compound, symmetry, system, functional, remark, result
Rh3Zn5, I4/mmm, "vacancy-mediated Rh self-diffusion, path: the easiest", ML-r²SCAN on a learned potential's paths, -, diffusion energy barrier 1.98 eV
Al4As3N, P-43m, -, ML-r2SCAN, without LO-TO splitting, ω_max(Γ) 538 cm-1
In0.9375Al0.0625P/Si0.25Ge0.75 interface on InP(001), -, -, ML-HSE06 with spin–orbit coupling, this method failed a lab check, E_v(In0.9375Al0.0625P) - E_v(Si0.25Ge0.75) -0.91 eV
ScPO4 (110) grown on Rb2SnCl6 (111), -, -, ML-r²SCAN+rVV10 with HSE06 band edges, -, E_v(ScPO4) - E_v(Rb2SnCl6) -0.74 eV
scandium mononitride, P63mc, N self-interstitial, ML-HSE06, further charges may be stable, (0/-) thermodynamic transition level above the valence band edge 1.61 eV
Ti, I-43m, dilute Ru solute, ML-r2SCAN, -, E_sol relative to the pure solute element -0.83 eV
MgO5Si2, Pnma, -, ML-r2SCAN, -, ε_∞ 2.43
monolayer GaS on Re(10-10), -, -, ML-r²SCAN+rVV10 with HSE06 band edges, this method failed a lab check, Schottky barrier height for electrons 0.89 eV
ordered K0.75Na0.25Ge0.5Si0.5, Pnma, -, ML-r²SCANh, -, enthalpy of formation -0.21 eV/atom
Co3N2, I4/mmm, -, ML-r2SCAN, without LO-TO splitting, ω_max(Γ) 742 cm-1
Al0.6875Ga0.3125P0.25Sb0.75/In0.5Al0.5As interface on InP(001), -, -, ML-HSE06 with spin–orbit coupling, this method failed a lab check, E_v(Al0.6875Ga0.3125P0.25Sb0.75) - E_v(In0.5Al0.5As) 0.59 eV
La2Ni3PdSi4, P-4m2, -, ML-r2SCAN, -, enthalpy of formation -0.81 eV/atom
SrAcRh, R-3m, -, ML-r2SCAN, -, bulk elastic modulus 22.3 GPa
TiRu (100)/LaOS (201), -, -, ML-r²SCAN+rVV10 with HSE06 band edges, this method failed a lab check, Schottky barrier height for electrons 1.10 eV
Cd3Ag8BeTe12, P1, -, ML-HSEsol, -, predicted E_gap 0.00 eV
FrOsCl6, C2/c, -, ML-r²SCAN+rVV10, -, m_h* 6.6 mₑ